Surrogate-model predictions

Task: estimate the ML-estimated r²SCAN+rVV10 result for Pm-3n V3Sn(110) on P63/mmc Re(10-10).
Answer: work of separation W_sep 5.94 J/m^2

Task: estimate the ML-estimated r²SCAN+rVV10 result for I-42d SiO2(110) on P21/c TaON(100).
Answer: work of separation W_sep 2.84 J/m^2